CaGe in contact with 3C-SiC(100) was studied in ML-r²SCAN, where its interface energy equals 1.68 J/m².
the amorphous Al₂O₃–AuIn interface was studied in ML-r²SCAN (remark: a learned potential made the glass; this method failed a lab check), where its effective work function equals 4.11 eV.